Calculated results with some random noise added

crystal, symmetry, case, theory, remark, result
GeO2, P3121, "0 state of mobile interstitial Pt, α-quartz", approximate HSE06, -, migration energy (along [0 0 1]) 0.77 eV
orthorhombic NiSi, -, substitutional Au on the Ni sublattice diffusing with a Ni vacancy, approximate r2SCAN, -, migration enthalpy (along [0 1 0]) 2.29 eV
ZnTe, F-43m, "vacancy-mediated Al diffusion, zinc-blende, on Zn's site, paired with a vacancy of Zn, charge -1", approximate HSE06, -, migration enthalpy (in all three dimensions) 0.86 eV
HfO2, -, "Au_int carrying total charge -1, monoclinic", approximate r2SCAN, The r2SCAN search in 96 sites also met a path whose top is at only about 1.6 eV, activation energy for migration (within the (1 0 0) plane) 2.36 eV
fcc Cu, -, Ga_Cu-V_Cu pair, approximate r2SCAN, -, migration energy (in all three dimensions) 1.5 eV
bcc W, -, interstitial N atom, approximate r2SCAN, -, kinetic barrier to long-range diffusion (in all three dimensions) 1.19 eV
BeO, -, "interstitial In in charge state +3, wurtzite", approximate r2SCAN, "In r2SCAN a form with the displaced host atom further from the guest, or the host further rearranged, lies up to 0.2 eV below the lowest compact form", rate-limiting migration barrier (within the (0 0 1) plane) 1.86 eV
AlN, P63mc, "interstitial Sb diffusion, wurtzite, charge -1", approximate r2SCAN, "r2SCAN's barrier changed by +0.52 eV from the smaller supercell to the larger, so it may not be converged in the cell's size", migration barrier (within the (0 0 1) plane) 2.23 eV
Y3Al5O12, Ia-3d, "Pd atom at an interstitial site [+2], garnet", approximate r2SCAN, -, hopping barrier for long-range diffusion (in all three dimensions) 0.78 eV
BN, P63/mmc, "interstitial Sn diffusion, hexagonal, charge 0, unpaired electrons: 2", approximate r2SCAN, -, energy barrier for diffusion (excluding formation) (within the (0 0 1) plane) 0.02 eV
SnO2, P42/mnm, "S migration by the interstitial mechanism, rutile, charge +2", approximate HSE06, -, migration energy (along [0 0 1]) 1.82 eV
HfSiO4, -, "vacancy-mediated N_O (V_O partner) with charge -1, zircon-type", approximate HSE06, At the highest saddle the closed shell isn't the lowest electronic state, long-range migration barrier (along [0 1 0]) 4.37 eV
zinc-blende GaAs, -, "C interstitial carrying total charge 0, unpaired electrons: 2", approximate r2SCAN, "The search reached its limit of time before it had tried every likely hop, so a lower path is likelier than usual; If the spin changes on the way, to 0 unpaired electrons, the barrier in r2SCAN could be as low as 0.86 eV; If the spin changes on the way, to 0 unpaired electrons, the barrier in HSE06 could be as low as 0.87 eV", migration energy (in all three dimensions) 1.45 eV
TiO2, I41/amd, "mobile interstitial P in charge state +5, anatase", approximate r2SCAN, -, migration energy (in all three dimensions) 2.34 eV
Ta, Im-3m, "W_Ta–V_Ta pair, bcc", approximate r2SCAN, -, energy barrier for diffusion (excluding formation) (in all three dimensions) 1.53 eV
CdTe, -, "interstitially diffusing Cl, q = +1, zinc-blende", approximate r2SCAN, -, rate-limiting migration barrier (in all three dimensions) 0.23 eV
Ga2O3, C2/m, "substitutional Al on the Ga sublattice diffusing with a Ga vacancy with charge -3, β-phase", approximate r2SCAN, "r2SCAN's barrier changed by -0.31 eV from the smaller supercell to the larger, so it may not be converged in the cell's size", migration energy (along [0 1 0]) 2.07 eV
SiC, P63mc, "Ge atom at an interstitial site carrying total charge 0, 4H", approximate r2SCAN, -, rate-limiting migration barrier (within the (0 0 1) plane) 1.95 eV
CaF2, -, "Cd on the Ca site paired with a Ca vacancy in charge state -2, fluorite-type", approximate HSE06, -, migration barrier (in all three dimensions) 2.2 eV
YOF, R-3m, "interstitially diffusing Pt carrying total charge 0, rhombohedral", approximate r2SCAN, -, migration enthalpy (within the (0 0 1) plane) 1.61 eV
cuprite Cu2O, -, He atom at an interstitial site carrying total charge 0, approximate r2SCAN, -, rate-limiting migration barrier (in all three dimensions) 0.11 eV
Al2O3, -, "interstitial Zr atoms, q = +4, θ-phase", approximate r2SCAN, "r2SCAN's barrier changed by +0.51 eV from the smaller supercell to the larger, so it may not be converged in the cell's size; In r2SCAN a form with the displaced host atom further from the guest, or the host further rearranged, lies up to 0.3 eV below the lowest compact form", long-range migration barrier (along [0 1 0]) 1.66 eV
Ge, Fd-3m, "Si interstitial in charge state 0, diamond-cubic", approximate r2SCAN, -, migration barrier (in all three dimensions) 0.59 eV
InGaAs2, -, "Ti atom at an interstitial site with charge +2, ordered zinc-blende, unpaired electrons: 2", approximate r2SCAN, -, migration enthalpy (within the (0 0 1) plane) 1.39 eV